Machine-learning estimates, not calculations

- AuSn(10-11)/LiPb(11-20) stack: ML-predicted r²SCAN+rVV10 work of separation 1.24 J m⁻²
- WC(10-10)/V3B2(110) stack: ML-predicted r²SCAN+rVV10 work of separation 6.19 J m⁻²
- Pd(111) deposited on Sr-terminated orthorhombic perovskite-type SrZrO3(010): ML-predicted r²SCAN+rVV10 (remark: this method failed a lab check: a work of adhesion's change between two substrates) work of separation 1.21 J m⁻²
- PtGe(101)/SrAgP(10-12) stack: ML-predicted r²SCAN+rVV10 (remark: this method failed a lab check: work of separation) work of separation 1.76 J m⁻²